These calculated values have been blurred a little, so none is exact.

Within the approximate dielectric-dependent hybrid with spin–orbit coupling approximation, the conduction band discontinuity ΔEc (positive if higher in Ba0.5Ca0.5HfO3) for PbHfO3/Ba0.5Ca0.5HfO3 on PrScO3(001) (remark: this method failed a lab check: barrier for electrons) takes the value 1.31 eV.
Applied to the Ba0.5Sr0.5Zr0.5Ti0.5O3–LaScO3 heterointerface, coherently strained to (001)-oriented Ba0.5Sr0.5Zr0.5Ti0.5O3 (remark: this method failed a lab check: barrier for electrons), approximate dielectric-dependent hybrid with spin–orbit coupling gives the conduction band discontinuity ΔEc (positive if higher in LaScO3) as 2.16 eV.
The conduction band discontinuity ΔEc (positive if higher in Hg0.5Zn0.5S) that approximate HSE06 with spin–orbit coupling assigns to the ZnTe0.4375S0.5625–Zn0.5Hg0.5S heterointerface, coherently strained to (001)-oriented GaAs is -1.36 eV.
In the case of β-AlGaO3/β-Al0.25Ga1.75O3 on β-Al0.25Ga1.75O3(010), the conduction band discontinuity ΔEc (positive if higher in β-Al0.25Ga1.75O3) from approximate dielectric-dependent hybrid with spin–orbit coupling is -0.9 eV.
The approximate HSE06 with spin–orbit coupling conduction band discontinuity ΔEc (positive if higher in Al0.625Ga0.375As) for the Ga0.5625Al0.4375As–Ga0.375Al0.625As heterointerface, coherently strained to (001)-oriented GaAs is about 0.0 eV.
Density functional theory with approximate HSE06 with spin–orbit coupling puts the conduction band discontinuity ΔEc (positive if higher in GaAs) for AlAs0.6875P0.3125/GaAs on GaAs(110) at about 0.30 eV.
Approximate HSE06 with spin–orbit coupling puts the conduction band discontinuity ΔEc (positive if higher in AlAs0.3125P0.4375Sb0.25) for the In0.375Al0.625As0.9375Sb0.0625–AlAs0.3125P0.4375Sb0.25 heterointerface, coherently strained to (001)-oriented In0.25Ga0.75As at about -0.32 eV.
For the conduction band discontinuity ΔEc (positive if higher in Al0.25Ga0.75P) for GaAs0.625P0.375/Al0.25Ga0.75P on GaAs0.625P0.375(110), the approximate HSE06 with spin–orbit coupling value is -0.23 eV.
The value we adopt for the approximate dielectric-dependent hybrid with spin–orbit coupling conduction band discontinuity ΔEc (positive if higher in β-Al0.5Ga1.5O3) of the β-Al0.5In0.25Ga1.25O3–β-Ga1.5Al0.5O3 heterointerface, coherently strained to (010)-oriented β-Ga2O3 is about 0.2 eV.
